Surrogate-model predictions

wurtzite AlN (P63mc), substitutional S on the N site with the O_i defect as its nearest neighbour; ML-HSE06; binding energy (attraction positive) for S_N(+1) + O_i(0) → S_N–O_i(+1) 0.18 eV
α-quartz SiO2, B in place of one Si atom paired with a P atom occupying an O site; ML-predicted HSE06; defect-pair binding energy for B_Si(+1) + P_O(+3) → B_Si–P_O(+4) 5.32 eV
HfZrO4 (Pc), Lu occupying one Zr site next to an empty Hf lattice site, an ordered alloy; estimated HSE06; binding energy (positive if they attract) (Lu_Zr(-1) + v_Hf(0) → Lu_Zr–v_Hf(-1)) 0.44 eV
monoclinic ZrO2, 1NN complex of W on the Zr sublattice with the Li_Zr substitutional defect; surrogate HSE06; binding energy of the pair in charge state -2 0.9 eV
zinc-blende GaAs, nearest-neighbor pair of an extra, interstitial hydrogen atom and interstitial copper; surrogate HSE06; binding energy of the +2 complex -0.12 eV
SiGe, ordered as zinc blende (the real alloy is random), interstitial Na next to interstitial Ni; estimated HSE06; binding energy for E_F pinned at the conduction band's bottom 0.12 eV
HfO2 (Pca21), Ta substituting for Hf in the first coordination shell of the Na_i defect; ML-estimated HSE06; binding energy at E_F = the conduction band's bottom 0.64 eV
wurtzite GaN (P63mc), Cr interstitial beside Al in place of one Ga atom; estimated HSE06; stabilization energy of the pair in Al_Ga(0) + Cr_i(+3) → Al_Ga–Cr_i(+3) -0.01 eV
4H-SiC (P63mc), Be on C's site next to vanadium (V, which isn't a vacancy) on Si's site; estimated HSE06 hybrid DFT; pairing energy ((Be_C-vanadium_Si)⁰ from Be_C⁻ + vanadium_Si⁺, > 0 is attractive) 1.61 eV
sapphire (Al2O3), interstitial Na beside the O vacancy; ML-predicted HSE06; binding energy of the complex formed via v_O(0) + Na_i(+1) → v_O–Na_i(+1) 0.99 eV
zinc-blende GaSb, complex of F replacing a Sb atom and Li substituting for Ga; ML-estimated HSE06; energy gain upon F_Sb(+2) + Li_Ga(-2) → F_Sb–Li_Ga(0) 1.81 eV
molybdenite (MoS2) (P63/mmc), complex of the Be-on-Mo substitution and an extra Li atom between lattice sites at nearest-neighbour separation; ML-HSE06; energy gain upon Be_Mo(-3) + Li_i(+1) → Be_Mo–Li_i(-2) 1.63 eV
c-BN, complex of substitutional gallium on the nitrogen sublattice and sulfur in place of one nitrogen atom; ML-predicted HSE06; energy lowering upon pairing, Ga_N(0) + S_N(+1) → Ga_N–S_N(+1) 0.15 eV
cuprite Cu2O, Al on Cu's site next to a vacancy of Cu; surrogate HSE06; binding energy with pair and constituents neutral 1.64 eV
fluorite CaF2, nearest-neighbor pair of a vacancy on the fluorine site and niobium at a calcium site; ML-HSE06; fixed-charge binding energy (q = 0) 0.89 eV
hexagonal GeO2, P-on-Ge substitution directly beside one As atom in place of a host Ge atom; ML-estimated HSE06; binding energy (positive if they attract) (between neutral defects) 3.06 eV